NbN(100) [Fm-3m] deposited on SnO₂(100) [P4₂/mnm], fit 2 was studied in ML-r²SCAN+rVV10 (remark: this method failed a lab check), where its work of separation equals 2.55 J/m². Within ML-r²SCAN+rVV10, SiO₂(10-10) [P3₂21] deposited on Pt₅Se₄(001) [P2₁/c] (remark: this method failed a lab check) is found to have a work of separation of 1.39 J/m². Within ML-r²SCAN+rVV10, NdHg(110) [Pm-3m] deposited on AlN(10-10) [P6₃mc], fit 2 (remark: this method failed a lab check) is found to have a work of separation of 1.95 J/m². Within ML-r²SCAN+rVV10, HfO₂(110) [Fm-3m] deposited on TiGe₂(111) [Fddd] (remark: this method failed a lab check) is found to have a work of separation of 1.13 J/m². Within ML-r²SCAN+rVV10, In(101) [I4/mmm] deposited on BAs(110) [F-43m] (remark: this method failed a lab check) is found to have a work of separation of 1.12 J/m². C(100) [Fd-3m] deposited on Pt(100) [Fm-3m] was studied in ML-r²SCAN+rVV10 (remark: this method failed a lab check), where its work of separation equals 5.39 J/m². Hf(10-11) [P6₃/mmc] deposited on MoTe₂(0001) [P6₃/mmc], fit 2 was studied in ML-r²SCAN+rVV10 (remark: this method failed a lab check), where its work of separation equals 1.48 J/m². Within ML-r²SCAN+rVV10, Zr₃Te(110) [I-4] deposited on Zn(0001) [P6₃/mmc] (remark: this method failed a lab check) is found to have a work of separation of 3.04 J/m². InGaO₃(10-12) [P6₃/mmc] deposited on HfSe₃(001) [P2₁/m] was studied in ML-r²SCAN+rVV10 (remark: this method failed a lab check), where its work of separation equals 0.32 J/m². Nb₃Te₄(10-10) [P6₃/m] deposited on SrSe(100) [Fm-3m] was studied in ML-r²SCAN+rVV10 (remark: this method failed a lab check), where its work of separation equals 0.65 J/m². Within ML-r²SCAN+rVV10, P63/mmc Co(0001) on Pm-3m NiAl(110) (remark: this method failed a lab check) is found to have a work of separation of 3.94 J/m². Within ML-r²SCAN+rVV10, Cu(111) [Fm-3m] deposited on SnS₂(0001) [P-3m1], fit 2 (remark: this method failed a lab check) is found to have a work of separation of 1.32 J/m². Within ML-r²SCAN+rVV10, HfSi(001) [Pnma] deposited on KAuO₂(001) [Pmmm] (remark: this method failed a lab check) is found to have a work of separation of 0.38 J/m². Tm₂O₂S(01-11) [P-3m1] deposited on Sr₃V₂O₈(0001) [R-3m] was studied in ML-r²SCAN+rVV10 (remark: this method failed a lab check), where its work of separation equals 0.75 J/m². Cu(110) [Fm-3m] deposited on Na₂PtO₂(011) [Immm] was studied in ML-r²SCAN+rVV10 (remark: this method failed a lab check), where its work of separation equals 0.98 J/m². Ag(111) [Fm-3m] deposited on TiC(100) [Fm-3m] was studied in ML-r²SCAN+rVV10 (remark: this method failed a lab check), where its work of separation equals 1.71 J/m². Within ML-r²SCAN+rVV10, Fm-3m TaN(100) on Fd-3m MgIn2S4(100) (remark: this method failed a lab check) is found to have a work of separation of 1.43 J/m². Within ML-r²SCAN+rVV10, ZnO(10-10) [P6₃mc] deposited on SnF₃(111) [Fm-3m] (remark: this method failed a lab check) is found to have a work of separation of 0.96 J/m². Within ML-r²SCAN+rVV10, ZnSe₂(110) [Pa-3] deposited on Bi₂MoO₆(110) [Pca2₁] (remark: this method failed a lab check) is found to have a work of separation of 0.57 J/m². Within ML-r²SCAN+rVV10, PbTiO₃(100) [Pm-3m] deposited on HfZrO₄(001) [P2₁] [ferroelectric hafnia (100)] (remark: this method failed a lab check) is found to have a work of separation of 2.09 J/m². Within ML-r²SCAN+rVV10, Ni₃Se₂(10-11) [R32] deposited on SrO₂(001) [I4/mmm] (remark: this method failed a lab check) is found to have a work of separation of 0.44 J/m². Sn(110) [I4₁/amd] deposited on ZrSi(001) [Cmcm], fit 2 was studied in ML-r²SCAN+rVV10 (remark: this method failed a lab check), where its work of separation equals 1.86 J/m². Within ML-r²SCAN+rVV10, Pt₃Si(10-1) [C2/m] deposited on Ca₄P₂O(001) [I4/mmm] (remark: this method failed a lab check) is found to have a work of separation of 1.85 J/m². Within ML-r²SCAN+rVV10, Al(111) [Fm-3m] deposited on YScO₃(100) [Pnma] (remark: this method failed a lab check) is found to have a work of separation of 1.31 J/m². Fm-3m CaF2(111) on P21/c As2Se3(010) was studied in ML-r²SCAN+rVV10 (remark: this method failed a lab check), where its work of separation equals 0.26 J/m². W(100) [Pm-3n] deposited on CuAlO₂(10-10) [P6₃/mmc] was studied in ML-r²SCAN+rVV10 (remark: this method failed a lab check), where its work of separation equals 2.23 J/m². Within ML-r²SCAN+rVV10, MgAl₂O₄(110) [Fd-3m] deposited on BN(100) [F-43m], fit 2 (remark: this method failed a lab check) is found to have a work of separation of 3.21 J/m². Within ML-r²SCAN+rVV10, NaScO₂(0001) [R-3m] deposited on ZrSe₂(0001) [P-3m1], fit 2 (remark: this method failed a lab check) is found to have a work of separation of 0.48 J/m². Within ML-r²SCAN+rVV10, ZrGe(001) [Pnma] deposited on In₄Se₃(100) [Pnnm], fit 2 (remark: this method failed a lab check) is found to have a work of separation of 1.23 J/m². Rh(111) [Fm-3m] deposited on BaAl₂O₄(0001) [P6₃22] was studied in ML-r²SCAN+rVV10 (remark: this method failed a lab check), where its work of separation equals 1.50 J/m². Within ML-r²SCAN+rVV10, V₂AlC(0001) [P6₃/mmc] deposited on Ti₂AlC(0001) [P6₃/mmc], fit 2 (remark: this method failed a lab check) is found to have a work of separation of 5.21 J/m². P-3m1 BaMg2P2(0001) on I4/mmm Sr4P2O(001) was studied in ML-r²SCAN+rVV10 (remark: this method failed a lab check), where its work of separation equals 0.96 J/m².